Task: estimate the ML-HSE06 result for Cs2Sr2C3O9 [I2_13, cubic].
Answer: refractive index 1.584

Q: What does ML-PBE0, of the electrons alone, at long wavelengths give for Na2MgHfP2O12Se [Cc, monoclinic]?
A: The refractive index is 1.608.

Q: What does ML-HSE06 give for Ta3BiO9 [P2_1/m, monoclinic]?
A: The refractive index is 2.26.

Task: estimate the ML-HSE06 result for Al4Sr9Pb3O16F4 [P422, tetragonal].
Answer: refractive index 1.88